Estimated by a model fitted to DFT

| Compound | Theory | Work of separation [J/m2] |
|---|---|---|
| cubic LiZn(110)/fcc Pt(111) interface | surrogate r2SCAN+rVV10 | 3.96 |